tetragonal HoMn4Ge2 in P42/mnm
functional: ML-r²SCAN
remark: 4f moments left out
largest atomic moment: 3.7 μB